Predictions of a model fitted to DFT for possibly hypothetical materials:

ML-r2SCAN predicts that Al7Au2La3 [R-3m, rhombohedral] has an elastic tensor component C33 of 158 GPa.